# Output of a DFT surrogate for real and hypothetical materials (not simulated directly)

Compound	Symmetry	System	Functional	Defect formation energy [eV]
LaCoSn2	Cmcm	neutral Co vacancy, Co-rich	ML-r2SCAN	0.08
Pt$_{2}$AgAu	R3m, no. 160	Va$_\text{Au}^{×}$, Au-rich	ML-r2SCAN	0.71
NdZn$_{11}$	I4$_{1}$/amd, no. 141	Va$_\text{Nd}^{×}$, Nd-rich	ML-r2SCAN	3.60
Ti$_{2}$TaN$_{2}$	Cmc2$_{1}$, no. 36	Va$_\text{Ti}^{×}$, Ti-rich	ML-r2SCAN	2.87
ZnScAsTe	R3m, no. 160	Va$_\text{Te}^{×}$, Te-rich	ML-r2SCAN+rVV10	2.92
Y2ZrNbN4	P2/m	neutral N vacancy, N-rich	ML-r2SCAN	3.49
V$_{2}$Ni$_{2}$Pt	Immm, no. 71	Va$_\text{Ni}^{×}$, Ni-rich	ML-r2SCAN	1.89
CuVSi$_{2}$O$_{6}$	C2/c, no. 15	Va$_\text{O}^{×}$, O-rich	ML-r2SCAN+U	5.20
Nb$_{2}$AlN	P6$_{3}$/mmc, no. 194	Va$_\text{Al}^{×}$, Al-rich	ML-r2SCAN	2.69
Zr$_{2}$ZnSi	R$\bar{3}$c, no. 167	Va$_\text{Si}^{×}$, Si-rich	ML-r2SCAN	3.25
Ag$_{2}$BeSiSe$_{4}$	I$\bar{4}$, no. 82	Va$_\text{Se}^{×}$, Se-rich	ML-r2SCAN	2.35
Ca2AgSn19Pt12Pb3	P-4m2	neutral Ag vacancy, Ag-rich	ML-r2SCAN	0.35
parkerite-type Rh$_{3}$Bi$_{2}$S$_{2}$	-	Va$_\text{S}^{×}$, S-rich	ML-r2SCAN	2.37
IrSi$_{2}$	Fm$\bar{3}$m, no. 225	Va$_\text{Si}^{×}$, Si-rich	ML-r2SCAN	1.74
Mn3Sn5	I4/mmm	neutral Sn vacancy, Sn-rich	ML-r2SCAN	0.56
CsSrPS4	P21/m	neutral S vacancy, S-rich	ML-r2SCAN	1.67
Y$_{2}$Ni$_{4}$SbAs$_{3}$	P$\bar{4}$m2, no. 115	Va$_\text{Ni}^{×}$, Ni-rich	ML-r2SCAN	0.12
Ni3Pt	P4/mmm	neutral Pt vacancy, Pt-rich	ML-r2SCAN	2.06
KLiCuPO$_{4}$	P3$_{2}$, no. 145	Va$_\text{O}^{×}$, O-rich	ML-HSE06	4.23
Co$_{11}$Si$_{5}$	Pm$\bar{3}$m, no. 221	Va$_\text{Co}^{×}$, Co-rich	ML-r2SCAN	0.46
Sr$_{6}$La$_{6}$Cu$_{5}$Au$_{5}$	R$\bar{3}$m, no. 166	Va$_\text{La}^{×}$, La-rich	ML-r2SCAN	1.37
Li$_{2}$ZrSb$_{2}$	P$\bar{3}$m1, no. 164	Va$_\text{Sb}^{×}$, Sb-rich	ML-r2SCAN	2.71
CaPb$_{2}$S$_{3}$	Immm, no. 71	Va$_\text{S}^{×}$, S-rich	ML-r2SCAN+rVV10	3.21
NdSbS$_{3}$	P2$_{1}$/c, no. 14	Va$_\text{Sb}^{×}$, Sb-rich	ML-r2SCAN+rVV10	1.97